crystal, symmetry, functional, static relative permittivity
Ga2Ge2O7, C2/c, ML-r2SCAN, 9
LiZnGeF₅, "P1̄, triclinic", ML-r²SCAN+U and HSE06, 8
Li₆U₆SiP₈PbO₄₄, "P3₁21, trigonal", ML-r2SCAN, 11
MnHoO₂(CN₂), "P3m1, trigonal", ML-r2SCAN, 12